These notes report only estimates from a machine-learned model of what the named methods would give, not calculations or measurements. Some random noise has been added.

For the Ta–Cr complex (Ta_{i}–Cr_{i}) in m-HfO2, the binding energy (isolated defects minus complex) for neutral defects expected from ML-estimated HSE is 0.7 eV.
If you need the association energy (> 0 is attractive) for neutral defects for sodium at an interstitial site neighboring tantalum at an interstitial site (Na$_{\mathrm{i}}$–Ta$_{\mathrm{i}}$) in h-boron nitride (P6$_{3}$/mmc), ML-estimated HSE gives 1.6 eV.
When a hafnium-site vacancy neighboring sodium incorporated on the zirconium sublattice in ordered Hf0.5Zr0.5O2 (#7, ordered alloy structure) is treated with ML-estimated HSE, the association energy for neutral defects (positive means attraction) is 0.0 eV.
The ML-estimated HSE result for the complex binding energy for neutral defects (isolated defects minus complex) of a nearest-neighbor V<sub>Si</sub>–Br<sub>N</sub> pair in beta-Si<sub>3</sub>N<sub>4</sub> is about 8.83 eV.
If ML-estimated HSE is used for the Te_P-As_P complex in InP (indium(III) phosphide), the resulting E_bind (energy cost of separating the pair) for neutral pair from neutral constituents is 0.4 eV.
For the binding energy for neutral pair from neutral constituents (> 0 is attractive) for As on O's site next to Be on Si's site in α-quartz SiO2 (P3221), the ML-estimated HSE value is 4.51 eV.
For the Zn_i-Cr_i associate in α-quartz GeO2, the ML-estimated HSE binding energy (positive if they attract) (between neutral defects) is 0.7 eV.
The value we adopt for the ML-estimated HSE binding energy (positive if they attract) (between neutral defects) of the (Ca_Sc–Se_O) defect complex in cubic Sc₂O₃ is 0.6 eV.
For a zinc substitutional on silicon paired with fluorine in an interstitial position in 4H-SiC, ML-estimated HSE gives the binding energy Eb (positive means attraction) for neutral pair from neutral constituents as 1.9 eV.
The value we adopt for the ML-estimated HSE pair binding energy for neutral pair from neutral constituents (positive = bound) of the (Moᵢ–Ruᵢ) defect complex in alpha-aluminum(III) oxide (R3̄c) is 0.18 eV.
For a nearest-neighbor V_Ca–Au_Ca pair in cubic calcium difluoride, the binding energy (positive if they attract) (between neutral defects) expected from ML-estimated HSE is about 2.18 eV.
Q: What is the ML-estimated HSE association energy (positive = bound) for neutral defects for Pd replacing Sn paired with a S interstitial in rutile SnO2 (P4_2/mnm)? A: 2.01 eV.
